According to ML-r²SCAN+rVV10, AgAs2NbO8(0001) surface (P-3m1, trigonal) has a surface formation energy of 0.40 J/m².
According to ML-r²SCAN, the (510) surface of La7Sc7Si4Te4 (C222) has a surface formation energy of 0.93 J/m².
According to ML-r²SCAN, BeCd2Te3(110) surface (Cmc21, orthorhombic) has a surface formation energy of 0.25 J/m².
According to ML-r²SCAN, Cu21Sc2Y(001) surface (P-4n2, tetragonal) has a surface formation energy of 1.50 J/m².
According to ML-r²SCAN, InNbTi6(221) surface (Pm-3, cubic) has a surface formation energy of 1.95 J/m².
At the ML-LDA level, AsGeW(10-1) surface (C2/m, monoclinic) shows a surface formation energy of 1.63 J/m².
At the ML-r²SCAN+rVV10 level, the (130) surface of PbLa2Sb2Te3 (Cmcm) shows a surface formation energy of 0.59 J/m².
At the ML-r²SCAN level, the (101) surface of Ca5Mg6Nb7Pt14 (Pmma) shows a surface formation energy of 1.44 J/m².